Estimated by a model fitted to DFT

the hexagonal osmium (0001)/cubic gallium nitride (111)B interface was studied in ML-estimated r²SCAN+rVV10 (remark: this method failed a lab check: work of separation), where its work of separation equals 3.3 J m⁻².

the cubic FeNi3 (100)/orthorhombic SrSn (010) interface was studied in ML-estimated r²SCAN+rVV10, where its work of separation equals 1.8 J m⁻².